## thorium arsenide (Th3As4) (Pnma)
ML-r²SCAN+rVV10 results
bulk modulus B: 95 GPa